According to ML-HSE06 + SOC, the Hg0.6875Cd0.3125S/InAs interface, coherently strained to (110)-oriented InSb (remark: this method failed a lab check) has a ΔEc (InAs relative to Hg0.6875Cd0.3125S) of 0.1 eV. According to ML-HSE06 + SOC, the AlSb/Al0.375Ga0.625Sb interface, coherently strained to (001)-oriented GaSb (remark: this method failed a lab check) has a ΔEc (Al0.375Ga0.625Sb relative to AlSb) of -0.1 eV. According to ML-HSE06 + SOC, the Al0.125Ga0.875N/In0.125Ga0.875N interface, coherently strained to (0001)-oriented GaN (remark: this method failed a lab check) has a ΔEc (In0.125Ga0.875N relative to Al0.125Ga0.875N) of -0.5 eV. According to ML-HSE06 + SOC, InP/In0.25Al0.75Sb on InAs(001) (remark: this method failed a lab check) has a ΔEc (In0.25Al0.75Sb relative to InP) of 0.9 eV. At the ML-HSE06 + SOC level, the In0.5Al0.5As/In0.25Al0.0625Ga0.6875As interface, coherently strained to (001)-oriented InP (remark: this method failed a lab check) shows a ΔEc (In0.25Al0.0625Ga0.6875As relative to In0.5Al0.5As) of -0.4 eV. At the ML-HSE06 + SOC level, the In0.375Ga0.625As/AlAs0.3125Sb0.6875 interface, coherently strained to (001)-oriented AlSb (remark: this method failed a lab check) shows a ΔEc (AlAs0.3125Sb0.6875 relative to In0.375Ga0.625As) of 1.1 eV. At the ML-HSE06 + SOC level, Zn0.875Cd0.125Se/Zn0.6875Cd0.1875Mg0.125Se on Si0.25Ge0.75(110) (remark: this method failed a lab check) shows a ΔEc (Zn0.6875Cd0.1875Mg0.125Se relative to Zn0.875Cd0.125Se) of 0.0 eV. According to ML-HSE06 + SOC, InAs0.125P0.875/ZnSe0.625Te0.375 on InP(110) (remark: this method failed a lab check) has a ΔEc (ZnSe0.625Te0.375 relative to InAs0.125P0.875) of 0.4 eV. At the ML-HSE06 + SOC level, the Zn0.375Cd0.625S/Cd0.5Mg0.5S interface, coherently strained to (110)-oriented Ge (remark: this method failed a lab check) shows a ΔEc (Cd0.5Mg0.5S relative to Zn0.375Cd0.625S) of 0.3 eV. At the ML-HSE06 + SOC level, the GaAs0.9375Sb0.0625/In0.6875Al0.3125As interface, coherently strained to (110)-oriented GaAs (remark: this method failed a lab check) shows a ΔEc (In0.6875Al0.3125As relative to GaAs0.9375Sb0.0625) of -0.1 eV. At the ML-HSE06 + SOC level, the GaAs0.1875Sb0.8125/In0.9375Ga0.0625P interface, coherently strained to (001)-oriented GaSb (remark: this method failed a lab check) shows a ΔEc (In0.9375Ga0.0625P relative to GaAs0.1875Sb0.8125) of -0.2 eV. At the ML-HSE06 + SOC level, In0.1875Ga0.8125As/GaAs0.9375P0.0625 on In0.75Al0.25As(110) (remark: this method failed a lab check) shows a ΔEc (GaAs0.9375P0.0625 relative to In0.1875Ga0.8125As) of 0.1 eV.